Surrogate-model predictions for real and hypothetical materials

When Ca4As2Se (space group P4122) is calculated with ML-r2SCAN, the ΔHf is -1.6 eV/atom.

We ran ML-r2SCAN on a (101) slab of zirconium monohydride (ZrH) (space group P4₂/mmc, no. 131) and found that its E_vac − EF is 3.8 eV.